These calculated values have been blurred a little, so none is exact

Crystal  Symmetry  Case  Theory  Remark  Result
ordered Hf0.5Zr0.5O2  Pc  Y-La pair (Y_Hf–La_Hf), alloy with ordered site occupancy  approximate HSE06  -  trap depth Ec − Et (0/2−) 4.2 eV
o-hafnium dioxide  Pca21  vacancy-N pair (V_O–N_O)  approximate HSE06  N_O–v_O(+5) may not be converged; a level of N_O–v_O may be missing  Eb (energy released on pairing) for (N_O–V_O)⁵⁺ formed from N_O³⁺ + V_O²⁺ -1.17 eV
Au  Fm-3m  Nb migration by the vacancy mechanism, fcc, on Au's site, paired with a vacancy of Au  approximate r2SCAN  -  migration barrier in all three dimensions 1.43 eV
Si2N2O  Cmc21  F on O's site next to P on Si's site  approximate HSE06  the host may rearrange around F_O(0)  Eb (energy released on pairing) for neutral defects 4.32 eV
alpha-quartz SiO2  P3221  N on O's site next to P on Si's site  approximate HSE06  -  trap level Et − Ev (+/0) 1.73 eV
2H-molybdenum(IV) sulfide  P63/mmc  Ta-O pair (Ta_Mo–O_S)  approximate HSE06  -  Eb (energy released on pairing) for (O_S–Ta_Mo)⁻ formed from O_S⁰ + Ta_Mo⁻ 0.52 eV
monoclinic gallia  -  Zr-C pair (Zr_Ga–C_O)  approximate HSE06  -  Eb (energy released on pairing) for neutral defects 0.25 eV
yttrium oxyfluoride  R-3m  interstitial Sn diffusion, rhombohedral, charge state 0  approximate r2SCAN  The r2SCAN search in the smaller supercell gave a path whose top lies 0.5 eV above this path's highest saddle in that same cell; In r2SCAN another form that isn't compact lies up to 0.6 eV below the one that the barrier counts from; In r2SCAN the search met a form with two or more host atoms on other elements' sites, 2.4 eV under the path's top; The lowest form's or the saddle's largest moves, in the smaller cell and then in HSE06, add up to over 0.8 Å, so HSE06's value is less sure  migration barrier within the (0 0 1) plane 1.14 eV
rhombohedral perovskite lanthanum aluminum oxide  -  N-Hf pair (N_O–Hf_Al)  approximate HSE06  Hf_Al–N_O(+5) is lower with its parts further apart; Hf_Al–N_O(+5) may not be converged  Eb (energy released on pairing) for Fermi energy at the valence band edge -0.92 eV
tetragonal SrTiO3  I4/mcm  vacancy of Sr next to interstitial H  approximate HSE06  sensitive to the host's soft mode; the perfect host can distort, which the reference lacks; the host may rearrange around v_Sr–H_i(+1)  trap level Et − Ev (+/−) 1.5 eV
diamond-cubic germanium  -  P-C pair (P_Ge–C_Ge)  approximate HSE06  -  trap depth Ec − Et (0/−) 0.26 eV
LiTaO3  R3c  Ni migration by the interstitial mechanism, rhombohedral, charge +2, unpaired electrons: 2  approximate r2SCAN  -  migration barrier within the (0 0 1) plane 1.44 eV
4H-SiC  P63mc  F on C's site next to a vacancy of Si  approximate HSE06  v_Si can rearrange into a lower defect  Eb (energy released on pairing) for (F_C–V_Si)³⁻ formed from F_C⁰ + V_Si³⁻ 4 eV
bixbyite indium sesquioxide  Ia-3  Zn-Mg pair (Zn_In–Mg_In)  approximate HSE06  -  trap level Et − Ev (0/2−) 2.03 eV
wurtzite gallium(III) nitride  -  Mg-Li pair (Mg_Ga–Li_Ga)  approximate HSE06  the host may rearrange around Li_Ga–Mg_Ga(0)  Eb (energy released on pairing) for neutral defects 0.46 eV
wurtzite AlN  P63mc  Zr on Al's site next to a vacancy of Al  approximate HSE06  v_Al can rearrange into a lower defect  Eb (energy released on pairing) for (Zr_Al–V_Al)²⁻ formed from Zr_Al⁺ + V_Al³⁻ 2.5 eV